# Neural-network predictions (not simulated directly)

formula & symmetry & system & functional & remark & result \\
\hline
Ag8 Al7 Cd16 S32 Sb1 & I-42m & $\mathrm{Li_{i}}$ & an ML model of the study of a defect (r²SCAN+rVV10, against HSE06's band edges) & further charges may be stable & defect's formation energy in mid-gap, under the growth that favours it 0.79 eV \\
Na$_4$PaPu$_3$S$_8$ (sodium protactinium plutonium sulfide) & R-3m & (10-14) face & ML-RPBE & - & adsorption energy of O by RPBE -1.09 eV \\
Ag2 S3 Si1 & Cmc2$_1$ & $\mathrm{Al_{Si}}$ & ML-DD-RSH-CAM & further charges may be stable & transition level above valence band (0/-1) 0.34 eV \\
Ge1 N1 O1 Rb1 & Pca2$_1$ & - & ML-r²SCAN & - & shear modulus 38.7 GPa \\
amorphous SiAlTiYO$_x$N$_y$ (Si:Al:Ti:Y = 54:27:12:7, O:N = 72:28) & - & - & ML-r²SCAN & a learned potential made the glass & formation energy -2.47 eV/atom \\
barium tungstate & I4$_1$/a & vacancy-mediated Ba self-diffusion, ion charge: 2, path: the easiest & ML-HSE06 on a learned potential's paths & - & migration barrier 1.48 eV \\
F1 Hg1 K1 Te1 & Pmma & (1 1 1) face & ML-r²SCAN & - & ionization potential 4.69 eV \\
Ra$_2$CaIrO$_6$ (radium calcium iridium oxide) & Fm-3m & - & ML-r²SCAN & - & hole mass 2.74 m_e \\
amorphous Mo54Ti24Y22 & - & - & ML-r²SCAN & a learned potential made the glass; the modulus is about 15% above a fully relaxed glass's & Young's modulus 80 GPa \\
Sc2(CN2)3 & R-3c & N vacancy & ML-HSE06 & further charges may be stable & transition level above valence band (+1/0) 3.78 eV \\
Tl(0001) on LiYF4(101) (scheelite structure) & - & - & ML-r²SCAN+rVV10 & this method failed a lab check & work of separation 0.28 J/m² \\
CuHgF4 & I4/mcm & - & ML-HSE06 & - & predicted band gap 3.94 eV \\